LaScGa6 in P4/mmm was studied in ML-DFT (r2SCAN), where its C66 equals 40 GPa. Within ML-r2SCAN+rVV10, LaSe2F in Pm is found to have a C66 of 20 GPa. Within ML-DFT (r2SCAN), orthorhombic Ni₂PtSe₄ in No. 74 is found to have a C66 of 37 GPa. Within ML-DFT (r2SCAN), La2Ni4ZnSb3 in P-4m2 is found to have a C66 of 33 GPa. Within ML-r2SCAN+U, monoclinic KNaMnO₂ in No. 12 is found to have a C66 of 20 GPa. La2Ni2In3 in C2/m was studied in ML-DFT (r2SCAN), where its C66 equals 26 GPa. Within ML-DFT (r2SCAN), tetragonal Ca₂NbF in No. 129 is found to have a C66 of 36 GPa. Within ML-DFT (r2SCAN), tetragonal Ni₄RuBe₄Te in No. 129 is found to have a C66 of 92 GPa. orthorhombic thallous tungstate in No. 62 was studied in ML-DFT (r2SCAN), where its C66 equals 7 GPa. tetragonal CaHfSb in No. 129 was studied in ML-r2SCAN+rVV10, where its C66 equals 65 GPa. Within ML-DFT (r2SCAN), tetragonal CaRu₂Au₂ in No. 129 is found to have a C66 of 42 GPa. Within ML-DFT (r2SCAN), Mg2IrGe2 in C2/m is found to have a C66 of 33 GPa. Within ML-DFT (r2SCAN), NbZnIrRh in Pmmm is found to have a C66 of 129 GPa. orthorhombic Na₃Y(GeO₃)₃ in No. 40 was studied in ML-DFT (r2SCAN), where its C66 equals 38 GPa. Within ML-r2SCAN+U+rVV10, monoclinic MnGe₂F₆ in No. 15 is found to have a C66 of 9 GPa. Y2CuAu3Ga4 in P-4m2 was studied in ML-DFT (r2SCAN), where its C66 equals 30 GPa. tetragonal BaCaGe₂Ru₄ in No. 139 was studied in ML-DFT (r2SCAN), where its C66 equals 62 GPa. Within ML-DFT (r2SCAN), TaRuPdPt in Pmmm is found to have a C66 of 176 GPa. Within ML-DFT (r2SCAN), orthorhombic V₆GaGeRh₁₀ in No. 44 is found to have a C66 of 114 GPa. Within ML-r2SCAN+rVV10, La3SnS6 in Cmc21 is found to have a C66 of 18 GPa. Within ML-DFT (r2SCAN), orthorhombic Y₃LaAs₄ in No. 65 is found to have a C66 of 42 GPa. Yb2In in Pnma was studied in ML-DFT (r2SCAN), where its C66 equals 26 GPa. tetragonal LaZn₂In₂ in No. 139 was studied in ML-DFT (r2SCAN), where its C66 equals 42 GPa. Within ML-DFT (r2SCAN), tetragonal Y₃Ni₄B₄C₃ in No. 139 is found to have a C66 of 140 GPa.